Surrogate-model predictions

We ran surrogate r²SCAN+rVV10 on tetragonal NbIr(110) on cubic Na(110) and found that its work of interfacial separation is 1.39 J m-2. When cubic SrHg(100) on tetragonal CuAu(110) is calculated with surrogate r²SCAN+rVV10, the work of interfacial separation is 2.21 J m-2. When C2/m TiO(001) on Cmcm CaAg(010) is calculated with surrogate r²SCAN+rVV10, the work of interfacial separation is 1.72 J m-2. When orthorhombic YSi(001) on hexagonal GaN(10-10) is calculated with surrogate r²SCAN+rVV10 (remark: this method failed a lab check: work of separation), the work of interfacial separation is 2.51 J m-2. We ran surrogate r²SCAN+rVV10 on Ibam Ti6Ge5(010) on Fd-3m LaNi2(100) and found that its work of interfacial separation is 2.78 J m-2. When P6/mmm ThNi2(10-11) on Pmc21 AlGaN2(110) [wurtzite (10-10)] is calculated with surrogate r²SCAN+rVV10 (remark: this method failed a lab check: work of separation), the work of interfacial separation is 2.89 J m-2. We ran surrogate r²SCAN+rVV10 on Sc(0001) in contact with BiOCl(001) (remark: this method failed a lab check: a work of adhesion's change between two substrates) and found that its work of separation (WoS) is 1.69 J m-2. When tetragonal La2O2Te(103) on cubic RbHgF3(110) is calculated with surrogate r²SCAN+rVV10, the work of interfacial separation is 1.35 J m-2. When rhombohedral LaAlO3(10-14) on orthorhombic YFeO3(100) is calculated with surrogate r²SCAN+rVV10, the work of interfacial separation is 3.79 J m-2. When cubic ThTe(110) on cubic CsPbCl3(100) is calculated with surrogate r²SCAN+rVV10 (remark: this method failed a lab check: work of separation), the work of interfacial separation is 0.97 J m-2. When Im-3m Nb(100) on I4/mmm Dy2O2Te(103) is calculated with surrogate r²SCAN+rVV10 (remark: this method failed a lab check: work of separation), the work of interfacial separation is 2.05 J m-2. When NiAl(110) on Zr-ended CaZrO3(010) (orthorhombic perovskite structure) is calculated with surrogate r²SCAN+rVV10 (remark: this method failed a lab check: a work of adhesion's change between two substrates), the work of separation (WoS) is 1.27 J m-2.